orthorhombic Sn3Zn4Ba2As (space group Immm, orthorhombic) by ML-r2SCAN meta-GGA => lowest plasmon 11.6 eV